Predictions of a model fitted to DFT for materials that may not exist

crystal  space group  system  method  remark  result
Ni<sub>9</sub>Ti<sub>7</sub>Mg<sub>3</sub>B<sub>3</sub>P<sub>3</sub>  Fdd2  Mg–Ni exchange defect, charge: 0  ML-r²SCAN  -  close anti-site pair energy 1.41 eV
Ge<sub>2</sub>HfO<sub>4</sub>(001)  P4<sub>2</sub>/ncm  -  an ML model of the study of adsorption in HSE06+D4 (starting from r²SCAN's structures)  -  E<sub>ads</sub>(F) from HSE06+D4 0.49 eV
amorphous Fe71Si29 oxide  -  -  ML-r²SCAN  a learned potential made the glass  static relative permittivity 10.0
WGa<sub>2</sub>BeAc<sub>2</sub>S<sub>7</sub>O<sub>3</sub>  P-1  -  ML-HSE  -  predicted band gap 1.88 eV
bilayer V2S2O9  -  -  ML-r²SCAN+rVV10  this method failed a lab check  interfacial work of separation 0.369 J m⁻²
Ru<sub>3</sub>Al(11-20)  P6<sub>3</sub>/mmc  -  ML-r²SCAN  -  electron work function 4.58 eV
Ca<sub>4</sub>SiO<sub>4</sub>TeSe<sub>5</sub>  P-4  -  ML-r²SCAN  -  elastic shear modulus 18.2 GPa
Sn<sub>2</sub>MnScCaC  P1  -  ML-r²SCAN  -  predicted band gap 0.00 eV
amorphous tantalum tungsten titanium oxide (W/(Ta+W+Ti) = 0.19, Ti/(Ta+W+Ti) = 0.16)  -  -  ML-r²SCAN with HSE06's shift  a learned potential made the glass; this method failed a lab check  predicted E<sub>g</sub> (Tauc) 4.20 eV
Rh<sub>2</sub>AlSe<sub>4</sub>(31-2)  C2/m  -  ML-r²SCAN  -  adsorption energy E<sub>ads</sub> of Cl at the r2SCAN level -0.91 eV
BiGeBr7  I4/mmm  -  ML-r²SCAN  -  predicted band gap 2.00 eV
MoO<sub>2</sub>  R-3m  O diffusing interstitially, path: the easiest  ML-r²SCAN on a learned potential's paths  -  migration energy barrier 0.93 eV
CuGeSbI3  P-3m1  -  ML-r²SCAN+rVV10  -  effective mass of electrons 0.30 mₑ
Cu  Fm-3m  dilute Bi solute  ML-r²SCAN  -  heat of solution with respect to the pure elemental solute 1.93 eV
La3Al2Sn2  Immm  -  ML-r²SCAN  -  elastic shear modulus 39.1 GPa
amorphous SiO<sub>2</sub>–HfO<sub>2</sub> dielectric stack incorporating a layer of Lu–Ce–O with cation fractions of 50% Lu and 50% Ce  -  -  ML-r²SCAN  a learned potential made the glass; this method failed a lab check; the HfO2 is largely crystalline  ΔV<sub>th</sub> -0.371 V
CdTe (110) with a Ni<sub>3</sub>Si overlayer  -  -  ML-r²SCAN  -  interfacial energy 1.39 J m⁻²
InCa<sub>3</sub>B<sub>2</sub>  P3m1  -  ML-r²SCAN  -  compression modulus 37.6 GPa
Pt2CaP2S6·8H2O  C2/c  -  ML-r²SCAN+rVV10  -  predicted band gap 2.37 eV
SrSeF  C2/m  -  ML-r²SCAN  -  effective mass of electrons 1.38 mₑ
Au(111) on GaN(11−20) (wurtzite structure)  -  -  ML-r²SCAN+rVV10  this method failed a lab check  ideal work of separation (W<sub>sep</sub>) 1.38 J m⁻²
SrHfGe2O7  C2  -  ML-r²SCAN  -  elastic shear modulus 55 GPa
LaSb<sub>3</sub>O<sub>6</sub>(10-1)  P2<sub>1</sub>/m  -  ML-r²SCAN  -  surface energy per unit area 0.17 J m⁻²
Ba7RaCr16Sn8S40  Pmm2  -  ML-r²SCAN  -  effective mass of electrons 3.3 mₑ